## hydrogen peroxide (H2O2) (space group P-62m, No. 189), Ge dopant on an O site (Ge(O))
ML-r²SCAN with HSE06 band edges results
remark: further charges may be stable
transition level above valence band (0/-1): 3.90 eV

## Os2CoInAl4 (space group Fmm2, No. 42)
ML-DFT-PBEsol results
formation energy: -0.34 eV/atom

## LuCo2As2 (space group I4/mmm, No. 139), neutral As monovacancy (V(As)), As-rich
ML-DFT-r2SCAN results
formation energy: 2.39 eV

## CaFe4Ag2 (space group Cmmm)
ML-DFT-r2SCAN results
formation energy: 0.14 eV/atom